Output of a DFT surrogate for possibly hypothetical materials (not simulated directly)

Formula & Symmetry & Case & Functional & Defect formation enthalpy ΔH$_f$ [eV] \\
\hline
InTe$_2$Se & No. 11 & point defect V$_\text{In}^{0}$, In-rich limit & ML-r2SCAN+rVV10 & 1.47 \\
FrRb$_2$Ag$_3$P$_2$ & No. 166 & point defect V$_\text{P}^{0}$, P-rich limit & ML-r2SCAN & 2.75 \\
Ag$_3$Ni$_3$PtO$_8$ & No. 12 & point defect V$_\text{O}^{0}$, O-rich limit & ML-r2SCAN+U & 1.86 \\
Zn$_2$AsAt & No. 122 & point defect V$_\text{As}^{0}$, As-rich limit & ML-r2SCAN+rVV10 & 3.08 \\
Ag$_2$GeSe$_2$S & No. 36 & point defect V$_\text{Ge}^{0}$, Ge-rich limit & ML-r2SCAN & 2.06 \\
YRhSn$_2$ & No. 63 & point defect V$_\text{Y}^{0}$, Y-rich limit & ML-r2SCAN & 2.77 \\
NiMn2O4 & P1 & neutral O vacancy, O-rich & ML-r2SCAN & 3.55 \\
WHf & No. 51 & point defect V$_\text{Hf}^{0}$, Hf-rich limit & ML-r2SCAN & 3.59 \\
Ba$_2$CuAl & No. 38 & point defect V$_\text{Cu}^{0}$, Cu-rich limit & ML-r2SCAN & 0.46 \\
Fe$_6$Ge$_2$P & No. 189 & point defect V$_\text{Ge}^{0}$, Ge-rich limit & ML-r2SCAN & 1.44 \\
AgMg$_2$InS$_4$ & No. 121 & point defect V$_\text{S}^{0}$, S-rich limit & ML-r2SCAN & 2.96 \\
AgPd$_2$S$_4$ & No. 10 & point defect V$_\text{S}^{0}$, S-rich limit & ML-r2SCAN+rVV10 & 1.30 \\